Surrogate-model predictions

surrogate r²SCAN run on SnO2 (space group P42/mnm), Y migration by the vacancy mechanism, rutile, on Sn's site, paired with a vacancy of Sn, charge -5 finished: migration barrier = 2.81 eV